A fitted model's guesses for real and hypothetical materials (not simulated directly):

When CuAuAl2O4 (copper gold aluminum oxide) (P-6m2, hexagonal) is calculated with ML-DFT-r2SCAN, the phonon free energy at 1000 K is -188 meV per atom.

We ran ML-DFT-r2SCAN on Sc2Ni3Sn (P4/mmm) and found that its energy of the lowest plasmon mode is 14 eV.

When P-3m1 CaI2(0001) on P42/mnm TiO2(100) is calculated with ML-r²SCAN+rVV10, the interface dipole is -0.1 eV.

When Sn2AsTe3 (Immm, orthorhombic) is calculated with ML-r²SCAN+rVV10, the shear sound velocity is 1.7 km/s.

When arsenic replacing tellurium in MgTe2 (magnesium telluride) (Pa-3, cubic) (in the growth that favours it most) is calculated with ML-r²SCAN+rVV10 with HSE06 band edges (remark: further charges may be stable), the E_form at the VBM (q = 0) is 1.5 eV.

We ran ML-r²SCAN with HSE06 band edges on fluorine replacing sulfur in RbBS3 (P2_1/c, monoclinic) (in the growth that favours it most) (remark: further charges may be stable) and found that its E_form at the VBM (q = -1) is 2.9 eV.

We ran ML-DFT-r2SCAN on GdAlTi2O7 (P21/c) and found that its width of the widest forbidden frequency range between phonon bands is 4 1/cm.

We ran ML-r²SCAN+rVV10 on Ca5Bi3Cl (calcium bismuth chloride) (Pbcn, orthorhombic) and found that its volume is 32 Å³/atom.